# Machine-learning estimates for known or invented materials

- La4HfN5 (C2/m): ML-r2SCAN estimated bandgap energy 0.00 eV
- NbTe2/Ge(110) stack: ML-r2SCAN with HSE06 band edges (remark: this method failed a lab check) n-SBH 0.54 eV
- RuTa on amorphous SiO2: ML-r2SCAN (remark: a learned potential made the glass; this method failed a lab check) effective workfunction Φ_eff 4.14 eV
- Co(0001) on Ta2O5(110) (B-type pentoxide structure): ML-r2SCAN+rVV10 (remark: this method failed a lab check) separation work 1.30 J/m2
- Cu2B2O3S (Pmn2_1): ML-HSEsol (remark: without LO-TO splitting) ω_max(Γ) 1132 cm⁻¹
- Ga2B3 (C2/m): ML-r2SCAN shear elastic modulus 66 GPa
- CrTiAsO6 (P1): ML-r2SCAN+U and HSE06 static dielectric constant κ 19.1
- a-SiN5.667: ML-r2SCAN (remark: a learned potential made the glass) energy of formation from the elements -0.46 eV atom⁻¹
- HfS2I2 (C2/m): ML-r2SCAN+rVV10 effective mass (holes) 1.93 m_e
- BL AcH3: ML-r2SCAN+rVV10 (remark: this method failed a lab check) work of adhesion (Wad) 0.365 J/m2
- C18H12F4Rh2N2 (P-1): ML-r2SCAN+rVV10 bulk modulus K 14.0 GPa
- AuSnPSe3 (P-1), bromine substituting for selenium: ML-DD-RSH-CAM (remark: further charges may be stable) ε(0/1+) − Ev 0.80 eV
- Ta3V4Sn (P4/mmm): ML-r2SCAN E_form -0.05 eV atom⁻¹
- NdHg(100) (Pm-3m) covered by LaInO3(110) (Pnma): ML-r2SCAN+rVV10 (remark: this method failed a lab check) ideal work of separation (W_sep) 3.23 J/m2
- Y4AuTa11O36 (P-1): ML-r2SCAN E_form -3.09 eV atom⁻¹
- CaYPd (P6_3/mmc): ML-r2SCAN E_form -0.50 eV atom⁻¹